Output of a DFT surrogate (not first-principles results).

Ac2PbSe (space group R-3m, #166) | ML-r²SCAN+rVV10 | elastic constant (C33) 75 GPa
Co6MnGa (space group I4/mmm) | ML-DFT-r2SCAN | Curie Weiss temperature 1383 K
TaSbAs (space group C2/m, #12) | ML-DFT-r2SCAN | lowest plasma frequency 1.32 eV
monoclinic barium orthotitanate | ML-DFT-r2SCAN | electronic polarisability 13.6 Å³ per formula unit